Estimates for ideal, clean interfaces

Within ML-r2SCAN+rVV10, CaO (110) (rock salt structure) with a Na (110) overlayer (remark: this method failed a lab check: a work of adhesion's change between two substrates) is found to have a work of separation (WoS) of 0.8 J/m².
tetragonal Ba₂Nb₅O₉ (001) on top of cubic CoAl (111) was studied in ML-r2SCAN+rVV10, where its work of interfacial separation equals 2.2 J/m².
monoclinic Sr₂Ru₃O₁₀ (100) on top of bcc W (100) was studied in ML-r2SCAN+rVV10, where its work of interfacial separation equals 3.9 J/m².
Within ML-r2SCAN+rVV10, scheelite CaWO₄ (001) on top of rhombohedral Fe₂O₃ (01-12) is found to have a work of interfacial separation of 1.5 J/m².